Cs1 Cu1 Hf1 S3 in P21/m by ML-HSE06 → electronic contribution to the dielectric constant 5.4
Al3 O28 Pb2 Ta5 W3 in P4/mnc by ML-HSE06 → electronic contribution to the dielectric constant 4.7
F4 Ga1 Rb1 in P21 by ML-r2SCAN → high-frequency dielectric constant ε_∞ (r2SCAN) 2.1
NdTbGaYO6 in P-1 by ML-r2SCAN → electronic contribution to the dielectric constant 4.3
B2 O6 Rb1 Sb1 in Cc by ML-HSE06 → electronic contribution to the dielectric constant 2.7
O4 Pt1 Sm2 in Cmce by ML-HSE06 → electronic contribution to the dielectric constant 5.3
Ba1 Ni1 O5 Sm2 in Immm by ML-r2SCAN+U and HSE06 → electronic contribution to the dielectric constant 4.2
B2 O3 in R-3c by ML-HSE06 → electronic contribution to the dielectric constant 2.6
Cr3 Mg2 Mn10 O28 in C2/c by ML-r2SCAN → high-frequency dielectric constant ε_∞ (r2SCAN) 6.3
Nb3 O24 P6 Sb1 in R3 by ML-r2SCAN → high-frequency dielectric constant ε_∞ (r2SCAN) 3.5
K2Zn(H2P2O7)2·2H2O in P-1 by ML-r2SCAN → electronic contribution to the dielectric constant 2.3
Bi2 Ca2 O5 in P21/c by ML-r2SCAN → electronic contribution to the dielectric constant 4.9
AgCd2InS4 in I-42m by ML-r2SCAN and r2SCAN+rVV10 → electronic contribution to the dielectric constant 6.0
Ni2NbLaO6 in Pnma by ML-HSE06 → electronic contribution to the dielectric constant 4.9
Ca1 Fe1 Nb1 O7 Zr1 in Cc by ML-HSE06 → electronic contribution to the dielectric constant 4.6
MgIn2Te2S2 in R-3m by ML-r2SCAN and r2SCAN+rVV10 → electronic contribution to the dielectric constant 6.7